Estimates, from a fitted model

For each compound: ML-estimated elastic constant C44 [GPa]; ML-estimated rigidity [GPa]; ML-estimated ΔH_f [eV atom⁻¹]; ML-estimated volume per atom V₀ [Å³]; ML-estimated melting temperature T_m [kelvin]
TaC0.8946N0.0994, 190 210 -0.76 11.00 3636
V0.91Cr0.09, 35 50 -0.02 13.63 1942
Cu3Al, 90 45 -0.18 12.40 1300
Nb0.7Zr0.3Pd3, 100 80 -0.49 15.21 1826
Nb0.26Mo0.74, 90 110 -0.10 16.06 2598
V0.8Ni0.2, 72 69 -0.11 13.21 1612
Fe0.7Pd0.3, 90 57 -0.05 13.41 1494
Ag0.94Cu0.06Br, 7.4 9 -0.51 24.5 674
P63mc Ge0.97Si0.03C, 150 160 0.13 11.99 1882
Fe1.9Co0.1O3, 79 74 -1.7 10.11 1707
Ga12Hf, 33 31 -0.18 17.75 649
Cd0.74Sr0.26F2, 25 31 -2.9 13.76 1333
Ca2.98Mg0.02Fe1.96Al0.04Si3O12, 80 90 -3.0 10.95 1813
TmLiK2F6, 24 25 -3.6 14.48 1192
ZnN, 55 67 0.10 11.24 1264
P6/mmm BaTe1.72Rh0.25, 17 17 -1.4 35.2 1354
Ti0.9Re0.1, 49 44 -0.09 17.05 1715
P63/mmc Ti0.92In0.08, 54 47 -0.08 17.80 1638
Cu0.01B0.99I3, 3.5 3.9 -0.11 38.9 327
Tb2Ni1.78Al0.75In0.25, 41 38 -0.52 19.73 1286
LaO, 54 66 -3.1 17.13 2674
CsNaCl2, 7.1 10 -2.2 30.5 857
Al0.39NSc0.61, 150 140 -1.9 10.55 2341
W2Ti, 100 100 -0.02 16.47 2825
PtIn, 48 49 -0.55 19.33 1519
HgIrSe3, 21 26 -0.33 22.3 1177
TcMg3Br10, 7.5 10 -1.4 28.0 732
SnBe2O4, 100 100 -2.6 9.38 1988
La2Ir2O7, 71 66 -2.3 12.71 1832
In6La, 24 21 -0.33 26.6 929
Zr2Lu2O7, 90 90 -3.8 12.80 2553
Ti0.02Mo0.98B2, 190 190 -0.43 8.52 2670